# Output of a DFT surrogate for known or invented materials (not calculations)

Task: estimate the ML-r2SCAN result for Ga4PdSc in Cmcm.
Answer: elastic constant (C12) 57 GPa

Task: estimate the ML-r2SCAN result for NdK3Sb2 in Pmmm.
Answer: elastic constant (C12) 13 GPa

Task: estimate the ML-r2SCAN result for Ag2RhBa5 in P-4.
Answer: elastic constant (C12) 13 GPa

Task: estimate the ML-r2SCAN result for Y2N in Fd-3m.
Answer: elastic constant (C12) 50 GPa